These calculated values have been blurred a little, so none is exact

| Crystal | Case | Method | Binding energy (positive if they attract) (between neutral defects) [eV] |
|---|---|---|---|
| rocksalt magnesium monoxide | substitutional sodium impurity at the magnesium site adjacent to an oxygen vacancy | approximate hybrid DFT (HSE06) | 4.1 |